Surrogate-model predictions

## 4H-silicon carbide, interstitial N (N_i) diffusion, triply positive
surrogate DFT (r2SCAN) results
migration barrier: 1.67 eV

## BeO (space group P63mc), Nb migration by the vacancy mechanism, wurtzite, on Be's site, paired with a vacancy of Be, charge +1
surrogate DFT (r2SCAN) results
migration barrier: 2.69 eV

## monoclinic hafnium oxide, diffusion of O-site Si via O vacancies, doubly positive
surrogate hybrid DFT (HSE06) results
migration barrier: 2.72 eV

## aluminum nitride, interstitial S (S_i) diffusion, doubly positive
ML-estimated DFT (r2SCAN) results
migration barrier: 1.61 eV

## zinc blende boron arsenide, interstitial Br (Br_i) diffusion, singly positive
ML-estimated DFT (r2SCAN) results
migration barrier: 1.99 eV

## gallium arsenide, interstitial Cr (Cr_i) diffusion, doubly positive
estimated hybrid DFT (HSE06) results
migration barrier: 0.76 eV